Machine-learning estimates, not calculations

rhombohedral KLuS₂(0001) with a tetragonal Bi₂O₂Te(101) overlayer was studied in ML-estimated r2SCAN+rVV10, where its work of separation equals 0.7 J/m².

tetragonal MoSi₂(001) with a B2 HoHg(111) overlayer was studied in ML-estimated r2SCAN+rVV10, where its work of separation equals 2.9 J/m².